- Tl6Co2NiO7 (P42/nmc): ML-HSE electronic part of the relative permittivity (εel) 6.51
- KGdTe4 (#125): ML-r²SCAN r2SCAN-calculated ε_inf 9.1
- KNa2AuO2 (#15): ML-r²SCAN r2SCAN-calculated ε_inf 3.47
- GdYN2 (#2): ML-r²SCAN electronic part of the relative permittivity (εel) 9.5
- K2Fe2S(BS3)2 (P321): ML-HSE06, on the structure from r2SCAN+U electronic part of the relative permittivity (εel) 4.52
- HgW2Se2S2 (#194): ML-r²SCAN electronic part of the relative permittivity (εel) 12.1
- Rb2VS3 (#63): ML-r2SCAN and r2SCAN+rVV10 electronic part of the relative permittivity (εel) 4.76
- ZnGe2O5 (#2): ML-HSE electronic part of the relative permittivity (εel) 3.59